Surrogate-model predictions

Within ML-estimated r2SCAN+rVV10, Im-3m Nb(110) on Pm-3m KMgF3(110) (remark: this method failed a lab check: work of separation) is found to have an ideal work of separation of 0.73 J/m2. NaScO2(0001) deposited on potassium selenide (110) was studied in ML-estimated r2SCAN+rVV10, where its ideal work of separation equals 0.79 J/m2. Cmcm CaAg(010) on Pm-3m HoMg(100) was studied in ML-estimated r2SCAN+rVV10, where its ideal work of separation equals 1.35 J/m2. Nb5Te4(110) deposited on chromium(110) was studied in ML-estimated r2SCAN+rVV10, where its ideal work of separation equals 1.92 J/m2. ZrRh3(110) deposited on LaZn(110) was studied in ML-estimated r2SCAN+rVV10, where its ideal work of separation equals 4.21 J/m2. Within ML-estimated r2SCAN+rVV10, Cmcm SrSn(001) on R-3m LaCuO2(01-12) (remark: this method failed a lab check: work of separation) is found to have an ideal work of separation of 1.03 J/m2. Within ML-estimated r2SCAN+rVV10, rhodium(111) deposited on Mo5Ge3(100) is found to have an ideal work of separation of 3.55 J/m2. Within ML-estimated r2SCAN+rVV10, titanium(III) oxide (0001) deposited on lithium arsenide (10-10) (remark: this method failed a lab check: work of separation) is found to have an ideal work of separation of 1.41 J/m2. Within ML-estimated r2SCAN+rVV10, diplatinum silicide (112) deposited on copper disulfide (100) is found to have an ideal work of separation of 1.24 J/m2. monoclinic gallium oxide (100) deposited on magnesium silicon arsenide (101) was studied in ML-estimated r2SCAN+rVV10, where its ideal work of separation equals 0.66 J/m2. platinum(100) deposited on hexagonal cobalt(10-11) was studied in ML-estimated r2SCAN+rVV10, where its ideal work of separation equals 4.72 J/m2. Within ML-estimated r2SCAN+rVV10, Fm-3m NiSi2(111) on Fd-3m MgCu2(111) is found to have an ideal work of separation of 2.84 J/m2.